These calculated values have been blurred a little, so none is exact

Cu2O in Pn-3m, cubic, Cl-on-O substitution complexed with a Na-on-Cu substitution by approximate HSE06 -> binding energy of the complex for neutral pair from neutral constituents (isolated defects minus complex) 0.62 eV
hexagonal GeO2, Al-on-Ge substitution complexed with a F-on-O substitution by approximate HSE06 (remark: Al_Ge–F_O(-2) is lower with its parts further apart) -> binding energy of the complex for Fermi level at the conduction band minimum (isolated defects minus complex) -0.54 eV
beta-Si3N4 in P6_3/m, hexagonal, O-on-N substitution complexed with an O-on-N substitution by approximate HSE06 -> binding energy of the complex for (O_N–O_N)⁺² from O_N⁺¹ + O_N⁺¹ (isolated defects minus complex) -0.23 eV
monoclinic HfO2 in P2_1/c, monoclinic, C-on-O substitution complexed with a Ca-on-Hf substitution by approximate HSE06 -> binding energy of the complex for (C_O–Ca_Hf)⁻⁴ from C_O⁻² + Ca_Hf⁻² (isolated defects minus complex) -1.98 eV
diamond cubic Si in Fd-3m, Zn on Si's site next to interstitial F by approximate HSE06 -> binding energy of the complex for (Zn_Si–F_i)⁰ from Zn_Si⁻¹ + F_i⁺¹ (isolated defects minus complex) 1.15 eV
monoclinic Ga2O3, Al-on-Ga substitution complexed with a Ti-on-Ga substitution by approximate HSE06 -> binding energy of the complex for neutral pair from neutral constituents (isolated defects minus complex) -0.03 eV
cubic Y2O3, Hf-on-Y substitution complexed with a Zr-on-Y substitution by approximate HSE06 -> binding energy of the complex for (Hf_Y–Zr_Y)⁻¹ from Hf_Y⁰ + Zr_Y⁻¹ (isolated defects minus complex) -0.22 eV
InGaZnO4 in P2/m, Al on Ga's site next to N on O's site, an ordered alloy by approximate HSE06 (remark: Al_Ga–N_O(+5) may not be converged; N_O(+5) may not be converged) -> binding energy of the complex for (Al_Ga–N_O)⁺⁵ from Al_Ga⁰ + N_O⁺⁵ (isolated defects minus complex) -0.04 eV
wurtzite GaN in P6_3mc, hexagonal, Be-on-Ga substitution complexed with Li at an interstitial site by approximate HSE06 -> binding energy of the complex for Fermi level at the conduction band minimum (isolated defects minus complex) 0.26 eV
4H-SiC, missing Si atom complexed with F at an interstitial site by approximate HSE06 (remark: v_Si–F_i can rearrange into a lower defect; v_Si can rearrange into a lower defect) -> binding energy of the complex for (v_Si–F_i)⁻² from v_Si⁻¹ + F_i⁻¹ (isolated defects minus complex) 2.32 eV
α-Al2O3 in R-3c, Ga on Al's site next to Si on Al's site by approximate HSE06 (remark: some electrons of Ga_Al–Si_Al(-3) may be the host's own; some electrons of Ga_Al(-2) may be the host's own) -> binding energy of the complex for (Ga_Al–Si_Al)⁻³ from Ga_Al⁻² + Si_Al⁻¹ (isolated defects minus complex) -0.05 eV
wurtzite AlN, Mg-on-Al substitution complexed with a missing N atom by approximate HSE06 -> binding energy of the complex for (Mg_Al–v_N)⁺² from Mg_Al⁻¹ + v_N⁺³ (isolated defects minus complex) 1.81 eV
α-quartz SiO2 in P3221, Sn on Si's site next to interstitial Na by approximate HSE06 -> binding energy of the complex for Fermi level in the middle of the gap (isolated defects minus complex) 0.24 eV
diamond-cubic Ge, As on a lattice site complexed with C on a lattice site by approximate HSE06 -> binding energy of the complex for (As_Ge–C_Ge)⁰ from As_Ge⁺¹ + C_Ge⁰ + e⁻ (isolated defects minus complex) 0.22 eV
hexagonal La2O3 in P-3m1, Al on La's site next to F on O's site by approximate HSE06 -> binding energy of the complex for Fermi level in the middle of the gap (isolated defects minus complex) 0.43 eV
ordered Hf0.5Zr0.5O2 in Pc, monoclinic, C-on-O substitution complexed with a W-on-Hf substitution, an ordered alloy by approximate HSE06 (remark: some electrons of C_O–W_Hf(-5) may be the host's own; some electrons of W_Hf(-6) may be the host's own; W_Hf(-6) may not be converged; the host may rearrange around W_Hf(-6)) -> binding energy of the complex for Fermi level at the conduction band minimum (isolated defects minus complex) -0.74 eV